monolayer Bi2Se3 on Co(0001)
functional: ML-r2SCAN+rVV10 with HSE06 band edges
remark: this method failed a lab check
electron barrier: -0.80 eV

ZrTe$_2$/ML ZrNCl
functional: ML-r2SCAN+rVV10 with HSE06 band edges
remark: this method failed a lab check
electron barrier: 0.40 eV

ZrSiS/ML MoSSe (S side down)
functional: ML-r2SCAN+rVV10 with HSE06 band edges
remark: this method failed a lab check
electron barrier: 0.55 eV

Cu$_3$Au(111)/ML Bi$_2$Se$_3$
functional: ML-r2SCAN+rVV10 with HSE06 band edges
remark: this method failed a lab check
electron barrier: -0.84 eV

Pt(110)/ML arsenene
functional: ML-r2SCAN+rVV10 with HSE06 band edges
remark: this method failed a lab check
electron barrier: 0.88 eV

Ir(111)/ML TiS$_3$
functional: ML-r2SCAN+rVV10 with HSE06 band edges
remark: this method failed a lab check
electron barrier: 0.16 eV

1T-TaS$_2$/ML SnO
functional: ML-r2SCAN+rVV10 with HSE06 band edges
remark: this method failed a lab check
electron barrier: 2.81 eV

HfN(100)/ML ZrS$_2$
functional: ML-r2SCAN+rVV10 with HSE06 band edges
remark: this method failed a lab check
electron barrier: 0.32 eV

Ta(111)/ML HfSe$_2$
functional: ML-r2SCAN+rVV10 with HSE06 band edges
remark: this method failed a lab check
electron barrier: 0.29 eV

monolayer antimonene on Ag(110)
functional: ML-r2SCAN+rVV10 with HSE06 band edges
remark: this method failed a lab check
electron barrier: 0.60 eV

PtTe$_2$/ML Bi$_2$Te$_3$
functional: ML-r2SCAN+rVV10 with HSE06 band edges
remark: this method failed a lab check
electron barrier: -0.56 eV

monolayer SnS2 on Sb(01-12)
functional: ML-r2SCAN+rVV10 with HSE06 band edges
remark: this method failed a lab check
electron barrier: 0.23 eV

graphite/ML WS$_2$
functional: ML-r2SCAN+rVV10 with HSE06 band edges
remark: this method failed a lab check
electron barrier: 0.71 eV

In(101)/ML ZrNCl
functional: ML-r2SCAN+rVV10 with HSE06 band edges
remark: this method failed a lab check
electron barrier: 0.16 eV

Zn(10$\bar{1}$0)/ML SnSe
functional: ML-r2SCAN+rVV10 with HSE06 band edges
remark: this method failed a lab check
electron barrier: 0.74 eV

Au(110)/ML BiOBr
functional: ML-r2SCAN+rVV10 with HSE06 band edges
remark: this method failed a lab check
electron barrier: -0.28 eV

Pt(100)/ML antimonene
functional: ML-r2SCAN+rVV10 with HSE06 band edges
remark: this method failed a lab check
electron barrier: 0.99 eV

Mo(110)/ML WSi$_2$N$_4$
functional: ML-r2SCAN+rVV10 with HSE06 band edges
remark: this method failed a lab check
electron barrier: 0.34 eV

Ru(11$\bar{2}$0)/ML Bi$_2$Se$_3$
functional: ML-r2SCAN+rVV10 with HSE06 band edges
remark: this method failed a lab check
electron barrier: -0.45 eV

MoSi$_2$(110)/ML WSi$_2$N$_4$
functional: ML-r2SCAN+rVV10 with HSE06 band edges
remark: this method failed a lab check
electron barrier: 0.83 eV

IrO$_2$(110)/ML MoSi$_2$N$_4$
functional: ML-r2SCAN+rVV10 with HSE06 band edges
remark: this method failed a lab check
electron barrier: 1.63 eV

Pt$_3$Sn(111)/ML MoTe$_2$
functional: ML-r2SCAN+rVV10 with HSE06 band edges
remark: this method failed a lab check
electron barrier: 0.67 eV

Ti$_2$CCl$_2$/ML TiS$_3$
functional: ML-r2SCAN+rVV10 with HSE06 band edges
remark: this method failed a lab check
electron barrier: 0.33 eV

Ga(010)/ML MoSi$_2$N$_4$
functional: ML-r2SCAN+rVV10 with HSE06 band edges
remark: this method failed a lab check
electron barrier: 0.79 eV

MoSi$_2$(110)/ML GaTe
functional: ML-r2SCAN+rVV10 with HSE06 band edges
remark: this method failed a lab check
electron barrier: 0.49 eV

monolayer GaTe on Pd(111)
functional: ML-r2SCAN+rVV10 with HSE06 band edges
remark: this method failed a lab check
electron barrier: 0.97 eV

IrTe$_2$/ML MoSi$_2$N$_4$
functional: ML-r2SCAN+rVV10 with HSE06 band edges
remark: this method failed a lab check
electron barrier: 1.37 eV

monolayer SnO on IrTe2
functional: ML-r2SCAN+rVV10 with HSE06 band edges
remark: this method failed a lab check
electron barrier: 2.26 eV

Hf(10$\bar{1}$0)/ML PtTe$_2$
functional: ML-r2SCAN+rVV10 with HSE06 band edges
remark: this method failed a lab check
electron barrier: 1.27 eV

Ir(111)/ML BiOBr
functional: ML-r2SCAN+rVV10 with HSE06 band edges
remark: this method failed a lab check
electron barrier: 0.02 eV

CoSi$_2$(111)/ML GaTe
functional: ML-r2SCAN+rVV10 with HSE06 band edges
remark: this method failed a lab check
electron barrier: 1.27 eV